Machine-learning estimates, not calculations

When Fm-3m MgO(100) covered by I4/mmm K2MgH4(001) is calculated with estimated r2SCAN+rVV10, the work of separation is 0.37 J/m².
We ran estimated r2SCAN+rVV10 on I4/mmm Ba2ZnN2(001) covered by I41/a BaMoO4(001) and found that its work of separation is 0.79 J/m².
When Fd-3m Ag2MoO4(110) covered by P4/mmm FePt(100) is calculated with estimated r2SCAN+rVV10 (remark: this method failed a lab check: work of separation), the work of separation is 1.8 J/m².
When Pnnm PtGe2(101) on Fm-3m YPo(100) is calculated with estimated r2SCAN+rVV10, the work of separation is 1.89 J/m².
When P63mc AlN(0001)A covered by Fd-3m PrMg2(111) is calculated with estimated r2SCAN+rVV10 (remark: this method failed a lab check: work of separation), the work of separation is 3.24 J/m².
When P63mc CdS(0001)A covered by P63/mmc SrIn2P2(0001) is calculated with estimated r2SCAN+rVV10, the work of separation is 1.07 J/m².
When Fd-3m YRh2(100) covered by Fd-3m Bi2Ru2O7(100) is calculated with estimated r2SCAN+rVV10, the work of separation is 4.48 J/m².
When Fm-3m Au(111) covered by Fd-3m ScNi2(111) is calculated with estimated r2SCAN+rVV10, the work of separation is 3.48 J/m².